# Output of a DFT surrogate for real and hypothetical materials (not simulated directly)

When CuMgMn<sub>5</sub>O<sub>18</sub>Ta<sub>2</sub> [R-3m] is calculated with ML-r2SCAN+U, the hole mass is 6.2 m_e. We ran ML-HSE06 + SOC on the interface of Cd<sub>0.1875</sub>Mg<sub>0.8125</sub>S<sub>0.5</sub>Te<sub>0.5</sub> with In<sub>0.25</sub>Al<sub>0.4375</sub>Ga<sub>0.3125</sub>Sb on a (001) GaSb substrate (remark: this method failed a lab check) and found that its hole barrier from the first layer into the second is -1.57 eV. When CoIrNaS<sub>3</sub> [P2<sub>1</sub>/m] is calculated with ML-r2SCAN, the formation energy is -0.67 eV/atom. We ran ML-r2SCAN on a (100) slab of Cu<sub>2</sub>O<sub>8</sub>Ti<sub>3</sub> [C2/m] and found that its ionization energy is 6.69 eV. When BaFS<sub>2</sub>Sc [P4/mmm] is calculated with ML-r2SCAN, the mean electron effective mass is 0.43 m_e. We ran ML-r2SCAN+rVV10 with HSE06 band edges on monolayer WSe<sub>2</sub> contacted by TiS<sub>2</sub> (remark: this method failed a lab check) and found that its electron barrier is 1.91 eV. We ran ML-r2SCAN on Ti<sub>66</sub>Ca<sub>24</sub>La<sub>4</sub>W<sub>6</sub> amorphous alloy (remark: a learned potential made the glass) and found that its density is 4.04 g/cm³. We ran ML-r2SCAN+rVV10 with HSE06 band edges on a film of hexagonal CuS (0001) on cubic Ca<sub>3</sub>SnO (110) (remark: this method failed a lab check) and found that its electron barrier is 0.66 eV. We ran ML-r2SCAN on Zr3Si on amorphous ZrO2 (remark: a learned potential made the glass) and found that its unrelaxed work of separation is 3.77 J/m². We ran ML-r2SCAN+rVV10 on orthorhombic Sr<sub>2</sub>Ta<sub>2</sub>O<sub>7</sub> (010) covered by tetragonal ZrSiO<sub>4</sub> (100), coincidence cell 2 (remark: this method failed a lab check) and found that its work of separation is 0.98 J/m². When C<sub>4</sub>Ga<sub>3</sub>GeNb<sub>6</sub>V<sub>2</sub> [P3m1] is calculated with ML-r2SCAN, the shear modulus is 108 GPa. When Al8V4Ge3C12 [P1] is calculated with ML-r2SCAN, the mean linear thermal expansion at 300 K is 5.0 ppm/K. We ran ML-HSE06 on As<sub>4</sub>Sr<sub>5</sub> [Cmce] and found that its predicted band gap is 1.08 eV. When Ba<sub>3</sub>Ge<sub>2</sub>NbO<sub>9</sub> [P-3m1] is calculated with ML-r2SCAN+U (remark: without LO-TO splitting), the highest zone-center phonon frequency is 718 cm-1. When a (110) slab of AlCs<sub>3</sub>O<sub>7</sub>Pd<sub>2</sub> [C2/c] (from the bulk band edges) is calculated with ML-HSE06, the ionization energy is 4.37 eV. When C<sub>12</sub>H<sub>14</sub>N<sub>2</sub>O<sub>2</sub>S<sub>2</sub> [P-1] is calculated with ML-r2SCAN+rVV10, the hole mass is 6.0 m_e. We ran ML-r2SCAN+rVV10 on tetragonal W<sub>2</sub>B (001) covered by rhombohedral NaRhO<sub>2</sub> (0001) (remark: this method failed a lab check) and found that its work of separation is 1.13 J/m². When oxygen diffusion via vacancies in Cr<sub>2</sub>Na<sub>2</sub>O<sub>7</sub> [P-3] (ion charge: 2, path: the easiest) is calculated with ML-HSE06 on a learned potential's paths, the migration barrier is 0.59 eV. When AlCrO<sub>4</sub> [C2/m] is calculated with ML-r2SCAN, the bulk modulus is 177 GPa. We ran ML-RPBE on a (10-10) slab of Al<sub>3</sub>B<sub>8</sub>Mg [P6/mmm] and found that its adsorption energy of O by RPBE is -1.62 eV. We ran ML-r2SCAN on Ta3Hf2Ge3 [P-1] and found that its shear modulus is 91 GPa. When the Cu (001)/GaPO<sub>4</sub> (01−12) interface is calculated with ML-r2SCAN+rVV10 (remark: this method failed a lab check), the work of separation is 0.95 J/m². When a (01-1) slab of Fe<sub>4</sub>Mn<sub>6</sub>O<sub>24</sub>Ru<sub>3</sub>Sb<sub>3</sub> [P-1] is calculated with ML-r2SCAN, the ionization energy is 4.76 eV. When AlNbTi<sub>2</sub> [Fm-3m] is calculated with ML-r2SCAN, the plasma frequency is 3.76 eV. We ran ML-HSE06 on VCrZn4 [F-43m] and found that its predicted band gap is 0.00 eV. When the interface of Cd<sub>0.0625</sub>Mg<sub>0.9375</sub>S with Zn<sub>0.6875</sub>Cd<sub>0.3125</sub>S<sub>0.125</sub>Se<sub>0.875</sub> on a (001) GaAs substrate is calculated with ML-HSE06 + SOC (remark: this method failed a lab check), the electron barrier from the first layer into the second is -0.77 eV. When Ga<sub>2</sub>Mg<sub>2</sub>N<sub>5</sub>P [Cc] is calculated with ML-r2SCAN+rVV10, the predicted band gap is 3.11 eV. We ran ML-r2SCAN+rVV10 on the Cu<sub>3</sub>Au (111)/ZrSiO<sub>4</sub> (100) interface (remark: this method failed a lab check) and found that its work of separation is 0.78 J/m². We ran ML-r2SCAN+rVV10 on a stack of two BaAs<sub>2</sub>F<sub>12</sub> monolayers (remark: this method failed a lab check) and found that its work of separation is 0.232 J/m². When C<sub>2</sub>CaMgO<sub>6</sub> [R-3] is calculated with ML-r2SCAN, the static dielectric constant is 7.3. We ran ML-r2SCAN+rVV10 on trigonal SiO<sub>2</sub> (10-10) covered by tetragonal SrNb<sub>4</sub>O<sub>6</sub> (001) (remark: this method failed a lab check) and found that its work of separation is 2.46 J/m². We ran ML-r2SCAN+rVV10 on NaScHf2S6 [C2/m] and found that its mean lattice thermal conductivity with one isotope of each element at 300 K by the Boltzmann equation in r2SCAN is 3.21 W/(m K).